Estimates for ideal, clean interfaces

We ran ML-predicted r2SCAN+rVV10 on K(110) in contact with Ga2O3(0001) (corundum structure) (remark: this method failed a lab check: a work of adhesion's change between two substrates) and found that its ideal work of separation is 1.38 J/m².